ML-DFT (r2SCAN) predicts that As1 H2 K1 S4 in P2₁/c has a bulk modulus of 11 GPa.
ML-r2SCAN+D3 gives amorphous Sb17Si12Se40Te31 (remark: a learned potential made the glass) a formation energy of -0.1 eV/atom.
ML-DFT (r2SCAN) predicts that the (103) Al2 Fe3 Sb1 surface in Pmmm has a surface energy of 1.2 J/m².
ML-r2SCAN+rVV10 predicts that Cu2 Ge1 S2 Te1 in Cmc2₁ has a shear modulus of 32 GPa.
ML-DFT (r2SCAN) gives Ta12SeS3 in P4/nmm a phonon-limited resistivity at 300 K of 67 μΩ cm.
ML-DFT (r2SCAN) gives the (10-14) surface of LiPrMgGe2B in R3 a surface energy of 0.9 J/m².
ML-hybrid DFT (HSE06) predicts that SmBO3 in C2/c (remark: 4f levels left out) has a predicted band gap of 6.9 eV.
ML-r2SCAN+rVV10 predicts that amorphous 54.7HfO₂·24.2Al₂O₃·21.1TeO₂ (remark: a learned potential made the glass) has a Young's modulus of 123 GPa.